Estimates, from a fitted model

For each compound: ML-estimated characteristic Debye temperature [K]; ML-estimated elastic modulus E [GPa]; ML-estimated modulus of rigidity [GPa]
Mo4ReSb3 is 290 181 70
TiMn2Sn is 356 147 56
Hf₀.₂₈V₀.₇₂ is 237 82 31
Ce₀.₂La₀.₈Ru₄P₁₂ is 570 251 100
W₅Si₀.₄Ga₀.₆B₂ is 401 386 150
Ca₀.₃₇Eu₀.₆₃Ni₃P is 325 162 63
FeC2CoN3F5 is 316 46.5 19
ordered Ba₀.₅Sr₀.₅Al₂O₄ is 473 125 50
CaFe₂S₂O (space group No. 59) is 326 80 31
Sm₂SiPd₂O₉ is 438 177 67
InGa₂BAs₄ is 330 111 46
Yb₂Mo₄C₃N₃ (space group No. 15) is 442 290 110
MgGaNi is 345 110 41
PB₂ is 987 341 150
TmMn2Sn is 285 112 45
GeIrSe₃ is 224 69 27